To the reader: each result here is what a machine-learned model estimates the named functional would give, not a calculation or measurement. Some random noise has been added.

The entry for the first-neighbour pair formed by the Nb interstitial and one F atom in an interstitial position in crystalline InGaZnO4, with Ga and Zn ordered in rows (remark: all defects neutral) records the ML-predicted HSE06 defect-defect binding energy as 4.1 eV.
If ML-predicted HSE06 is used for a pair of adjacent defects in ZnO (P63mc) comprising one Si atom in place of a host O atom and the Cu interstitial, the resulting neutral-pair binding energy is 2.3 eV.
For a pair of adjacent defects in β-Ga2O3 comprising O at an interstitial site and a single F atom replacing O, the ML-predicted HSE06 neutral-pair binding energy is about 0.85 eV.
Question: For a complex of the Sb-on-N substitution and the Al_i defect at nearest-neighbour separation in GaN (P63mc), what is the pair binding energy (neutral charge states, negative if unbound) in ML-predicted HSE06? Answer: 0.40 eV.
The value we adopt for the ML-predicted HSE06 pair binding energy (neutral charge states, negative if unbound) of one vanadium atom in place of a host Mo atom and Te occupying one Se site side by side in monolayer MoSe2 is 0.44 eV.
ML-predicted HSE06 | the Br_As substitutional defect and an extra Au atom between lattice sites in adjacent positions in the InGaAs2 lattice | pairing energy (isolated neutral defects minus neutral pair, positive if bound) | about 0.33 eV
Based on ML-predicted HSE06, the complex binding energy (sum of the two neutral formation energies minus that of the neutral pair) for the 1NN complex of a vacancy on the N sublattice with substitutional Ba on the Al site in wurtzite AlN is estimated at 6.20 eV.
